{"formula": "Pb3Sn on amorphous HfO2", "xc": "ML-r²SCAN", "remark": "a learned potential made the glass", "ideal work of separation with unrelaxed surfaces [J/m^2]": 0.3}
{"formula": "triclinic TaHf3CaSr2FrO12", "sg": "P-1", "case": "temperature: 300", "xc": "ML-r²SCAN", "lattice contribution to the thermal conductivity at 300 K (directional average, single isotope per element, r2SCAN + BTE) [W/m-K]": 2.3}
{"formula": "tetragonal ordered Ba0.5Sr0.5AgO2", "sg": "P4/mmm", "xc": "ML-r²SCAN", "formation energy [eV atom⁻¹]": -1.6}
{"formula": "Ru2MnPd", "sg": "Fm-3m", "xc": "ML-r²SCAN", "bulk modulus B_0 [GPa]": 219}
{"formula": "amorphous Al91Nb9 oxide", "xc": "ML-r2SCAN with HSE06's shift", "remark": "a learned potential made the glass; this method failed a lab check", "predicted Tauc band gap [eV]": 4.5}
{"formula": "trigonal GeICl", "sg": "P3m1", "xc": "ML-HSE06+D3", "formation energy [eV atom⁻¹]": -0.6}
{"formula": "monoclinic AlCaBS4", "sg": "P2_1", "xc": "ML-r2SCAN and r2SCAN+rVV10", "electronic dielectric constant": 4.7}
{"formula": "orthorhombic V6TaLi5Ba6Te3O35", "sg": "Pbca", "xc": "ML-HSE06", "predicted band gap [eV]": 4.7}
{"formula": "Pm-3m Sr3SnO(110) on R-3 Ba2BiSbO6(11-20)", "xc": "ML-r2SCAN+rVV10 with HSE06 band edges", "remark": "this method failed a lab check", "n-type barrier height [eV]": 0.4}
{"formula": "amorphous Si96Al4 oxynitride with 37% N", "xc": "ML-HSE06", "remark": "a learned potential made the glass", "predicted gap with tail states [eV]": 4.7}
{"formula": "Sn(100)/C-terminated MoC(0001)", "xc": "ML-r2SCAN+rVV10", "remark": "this method failed a lab check", "interfacial cleavage energy [J/m^2]": 2.9}
{"formula": "amorphous W25Te70Se5", "xc": "ML-r2SCAN+rVV10", "remark": "a learned potential made the glass", "density ρ [g/cm3]": 6.8}
{"formula": "P4/mmm MnIr(101) on Ia-3d Y3Al5O12(110)", "xc": "ML-r2SCAN+rVV10 with HSE06 band edges", "remark": "this method failed a lab check", "n-type barrier height [eV]": 2.5}
{"formula": "PdCu3(111) [Pm-3m] on top of CaAgP(10-10) [P-62m]", "xc": "ML-r2SCAN+rVV10 with HSE06 band edges", "remark": "this method failed a lab check", "n-type barrier height [eV]": 0.1}
{"formula": "amorphous Si0.49La0.46Al0.05O1.102N0.429", "xc": "an ML model of a learned potential", "density ρ [g/cm3]": 4.7}
{"formula": "WC(10-10) [P-6m2]/PbTiO3(100) [P4mm] stack", "xc": "ML-r2SCAN+rVV10", "remark": "this method failed a lab check", "work of separation (WoS) [J/m^2]": 1.2}